- TlIn9Sn6Pt3Rh9 [P-6m2]: ML-r²SCAN perceptual lightness L* 77
- Ca8Zr8NiPd8Pt [P4/mmm]: ML-r²SCAN perceptual lightness L* 77
- Zn6Ir2In [Immm]: ML-r²SCAN perceptual lightness L* 77
- ZrInCu2 [P4/mmm]: ML-r²SCAN perceptual lightness L* 73
- Sr6Mg2VZn12Sn9 [I-42m]: ML-r²SCAN perceptual lightness L* 79
- MgCu2P2 [I4/mmm]: ML-r²SCAN perceptual lightness L* 70
- La2HfIn9 [Pm]: ML-r²SCAN perceptual lightness L* 86
- Ga3Bi [I4/mmm]: ML-r2SCAN+rVV10 perceptual lightness L* 93
- Ag7Zn2Sn2 [Cm]: ML-r²SCAN perceptual lightness L* 88
- AgZnMg2 [R-3m]: ML-r²SCAN perceptual lightness L* 92
- Al5In [R32]: ML-r²SCAN perceptual lightness L* 97
- Sc3Sn [Pnma]: ML-r²SCAN perceptual lightness L* 75
- Fe5Ta2W [P4/mmm]: ML-r²SCAN perceptual lightness L* 78
- LiYbIr2Pd2 [Cm]: ML-r²SCAN perceptual lightness L* 82
- Y3Ni2Al7 [R-3m]: ML-r²SCAN perceptual lightness L* 78
- La4NFe2Te [P2/m]: ML-r²SCAN perceptual lightness L* 71